Al(111) (Fm-3m) deposited on InGaSb2(100) (P-4m2) [zincblende (110)]; ML-r2SCAN+rVV10 with HSE06 band edges (remark: this method failed a lab check); electron barrier -0.03 eV
Bi3Se4(0001) (R-3m) deposited on LaBO3(101) (Pnma); ML-r2SCAN+rVV10 with HSE06 band edges (remark: this method failed a lab check); electron barrier 4.71 eV
LaBi(100) (Fm-3m) deposited on Pb3As14(001) (P2_1/c); ML-r2SCAN+rVV10 with HSE06 band edges (remark: this method failed a lab check); electron barrier 0.37 eV
P63/mmc PtSn(10-10) on P63/mmc ScAl3C3(0001); ML-r2SCAN+rVV10 with HSE06 band edges (remark: this method failed a lab check); electron barrier 0.65 eV
MoSi2(001) (I4/mmm) deposited on Ba3In2O6(001) (I4/mmm); ML-r2SCAN+rVV10 with HSE06 band edges (remark: this method failed a lab check); electron barrier -0.35 eV
Fm-3m Au(100) on Pnma Ca2Ge(001); ML-r2SCAN+rVV10 with HSE06 band edges (remark: this method failed a lab check); electron barrier 0.67 eV
SrAg5(10-10) (P6/mmm) deposited on HgF2(111) (Fm-3m); ML-r2SCAN+rVV10 with HSE06 band edges (remark: this method failed a lab check); electron barrier -0.21 eV
Pa-3 PdSb2(111) on Fm-3m Na2Se(111), fit 2; ML-r2SCAN+rVV10 with HSE06 band edges (remark: this method failed a lab check); electron barrier 0.96 eV
TaSb2(001) (C2/m) deposited on CuInTe2(110) (I-42d); ML-r2SCAN+rVV10 with HSE06 band edges (remark: this method failed a lab check); electron barrier 0.40 eV
Sr2Nb5O9(001) (P4/mmm) deposited on MgSb2O6(101) (P4_2/mnm); ML-r2SCAN+rVV10 with HSE06 band edges (remark: this method failed a lab check); electron barrier -0.05 eV
CuAl2(211) (I4/mcm) deposited on TiO2(101) (I4_1/amd); ML-r2SCAN+rVV10 with HSE06 band edges (remark: this method failed a lab check); electron barrier 0.09 eV
Cu6Sn5(100) (C2/c) deposited on Ge(111) (Fd-3m); ML-r2SCAN+rVV10 with HSE06 band edges (remark: this method failed a lab check); electron barrier 0.65 eV
Sn(110) (I4_1/amd) deposited on K2Te(111) (Fm-3m), coincidence cell 2; ML-r2SCAN+rVV10 with HSE06 band edges (remark: this method failed a lab check); electron barrier 1.43 eV
CoSi(100) (P2_13) deposited on TaON(100) (P2_1/c); ML-r2SCAN+rVV10 with HSE06 band edges (remark: this method failed a lab check); electron barrier 0.40 eV
P63/mmc Ta4AlC3(0001) on Cmc21 Si2N2O(110); ML-r2SCAN+rVV10 with HSE06 band edges (remark: this method failed a lab check); electron barrier 3.33 eV
NbAs(103) (I4_1md) deposited on Bi2TeO6(010) (Cmce); ML-r2SCAN+rVV10 with HSE06 band edges (remark: this method failed a lab check); electron barrier 0.27 eV